{"compound": "Mg2SnSiN4", "space_group": "Pmn21", "system": "C_N", "method": "ML-r2SCAN with HSE06 band edges", "remark": "further charges may be stable", "acceptor level (0/-1) above Ev [eV]": 2.02}